Values estimated by a neural network for known or invented materials (not calculations):

formula  method  remark  work of separation W$_{sep}$ [J m⁻²]
Ta$_{3}$AlC$_{2}$(0001) (P6$_{3}$/mmc)/Cs$_{2}$PbCl$_{6}$(110) (Fm$\bar{3}$m) junction  ML-r2SCAN+rVV10  this method failed a lab check  2.53
B(01$\bar{1}$2) (R$\bar{3}$m)/Ba$_{3}$P$_{2}$O$_{8}$(01$\bar{1}$5) (R$\bar{3}$m) junction  ML-r2SCAN+rVV10  this method failed a lab check  1.62
P4132 Ta3Al2C(110) on P4/nmm Ta2Se(001)  ML-r2SCAN+rVV10  this method failed a lab check  1.25
Mo$_{2}$C(010) (Pbcn)/CoSi(111) (P2$_{1}$3) junction, fit 4  ML-r2SCAN+rVV10  this method failed a lab check  4.61
GeSe(100) (Pnma)/CdTe(111)B (F$\bar{4}$3m) junction  ML-r2SCAN+rVV10  this method failed a lab check  0.36
Pm-3m PrCd(110) on P-3m1 Ta2C(01-11)  ML-r2SCAN+rVV10  this method failed a lab check  2.57
Na(110) (Im$\bar{3}$m)/PbS(111) (Fm$\bar{3}$m) junction  ML-r2SCAN+rVV10  this method failed a lab check  0.87
Na$_{2}$S(111) (Fm$\bar{3}$m)/Li$_{2}$CN$_{2}$(101) (I4/mmm) junction  ML-r2SCAN+rVV10  this method failed a lab check  0.46
Im-3m Li(100) on I-42d CuInS2(110)  ML-r2SCAN+rVV10  this method failed a lab check  1.93
MgS(100) (Fm$\bar{3}$m)/Bi$_{2}$Se$_{3}$O$_{10}$(110) (C2/c) junction  ML-r2SCAN+rVV10  this method failed a lab check  0.45
RuAl(110) (Pm$\bar{3}$m)/BAs(110) (F$\bar{4}$3m) junction  ML-r2SCAN+rVV10  this method failed a lab check  2.90
I4/mcm Ir3Si(101) on F-43m GaAs(110), fit 3  ML-r2SCAN+rVV10  this method failed a lab check  2.51
HfZrO$_{4}$(101) (P$\bar{1}$) [baddeleyite (-101)]/WO$_{3}$(001) (P4/nmm) junction  ML-r2SCAN+rVV10  this method failed a lab check  0.91
Bi$_{2}$OS$_{2}$(001) (P4/nmm)/BaMg$_{2}$Bi$_{2}$(0001) (P$\bar{3}$m1) junction  ML-r2SCAN+rVV10  this method failed a lab check  0.61
Zn$_{3}$P$_{2}$(100) (P4$_{2}$/nmc)/ThO$_{2}$(111) (Fm$\bar{3}$m) junction, fit 3  ML-r2SCAN+rVV10  this method failed a lab check  0.83
InBi(001) (P4/nmm)/Pt(100) (Fm$\bar{3}$m) junction  ML-r2SCAN+rVV10  this method failed a lab check  2.63
P-3m1 HfS2(0001) on F-43m SiGe(110)  ML-r2SCAN+rVV10  this method failed a lab check  0.28
Hf$_{3}$Si$_{2}$(100) (P4/mbm)/Ca$_{2}$Ge(100) (Pnma) junction  ML-r2SCAN+rVV10  this method failed a lab check  1.95
CaMoO$_{4}$(001) (I4$_{1}$/a)/Ar(111) (Fm$\bar{3}$m) junction  ML-r2SCAN+rVV10  this method failed a lab check  0.20
Pt$_{2}$B(0001) (P6$_{3}$/mmc)/LuMg(100) (Pm$\bar{3}$m) junction  ML-r2SCAN+rVV10  this method failed a lab check  4.43
LiF(100) (Fm$\bar{3}$m)/ScAuSn(100) (F$\bar{4}$3m) junction  ML-r2SCAN+rVV10  this method failed a lab check  0.32
YSi$_{2}$(103) (I4$_{1}$/amd)/ScVO$_{4}$(100) (I4$_{1}$/amd) junction  ML-r2SCAN+rVV10  this method failed a lab check  0.85
AlInN$_{2}$(010) (Pmc2$_{1}$) [wurtzite (10-10)]/SiO$_{2}$(100) (P4$_{3}$2$_{1}$2) junction  ML-r2SCAN+rVV10  this method failed a lab check  2.61
Fm-3m VN(100) on P3121 Te(10-10)  ML-r2SCAN+rVV10  this method failed a lab check  0.70
LaS(100) (Fm$\bar{3}$m)/BaNb$_{7}$O$_{9}$(001) (P4/mmm) junction  ML-r2SCAN+rVV10  this method failed a lab check  1.37
NiSi$_{2}$(110) (Fm$\bar{3}$m)/SrTiO$_{3}$(110) (Pm$\bar{3}$m) junction  ML-r2SCAN+rVV10  this method failed a lab check  1.28
SiO$_{2}$(100) (I$\bar{4}$2d)/Cs$_{2}$P$_{3}$(100) (Fmmm) junction  ML-r2SCAN+rVV10  this method failed a lab check  1.17
Mn$_{2}$Au(103) (I4/mmm)/AuSn$_{4}$(010) (Ccce) junction  ML-r2SCAN+rVV10  this method failed a lab check  1.82
Pt(110) (Fm$\bar{3}$m)/NdCd(110) (Pm$\bar{3}$m) junction  ML-r2SCAN+rVV10  this method failed a lab check  4.42
InTe(100) (Fm$\bar{3}$m)/Sc$_{2}$Se$_{3}$(001) (Fddd) junction  ML-r2SCAN+rVV10  this method failed a lab check  0.51
Bi(0001) (R$\bar{3}$m)/NiMnSb(110) (F$\bar{4}$3m) junction  ML-r2SCAN+rVV10  this method failed a lab check  1.00
CrN(100) (Fm$\bar{3}$m)/LaN(100) (Fm$\bar{3}$m) junction  ML-r2SCAN+rVV10  this method failed a lab check  1.46